At the ML-HSE06 level, orthorhombic Au4AtCl3 [Cmm2] shows a predicted band gap of 2.24 eV.
At the ML-r²SCAN+rVV10 with HSE06 band edges level, the Rh (110)/single-layer SnS2 junction (remark: this method failed a lab check) shows an electron barrier of 0.61 eV.